# Estimates from a network trained on simulations (not first-principles results)

orthorhombic Pd3SbSe5 (P212121) by ML-r2SCAN → density of states at the Fermi level 0.326 per eV per atom
Sr2PdAu (R-3m) by ML-r2SCAN → density of states at the Fermi level 0.481 per eV per atom
tetragonal DyBiAsO (P4/nmm) by ML-r2SCAN → density of states at the Fermi level 0.269 per eV per atom
rhombohedral Ni4AgAl3 (R-3m) by ML-r2SCAN → density of states at the Fermi level 0.506 per eV per atom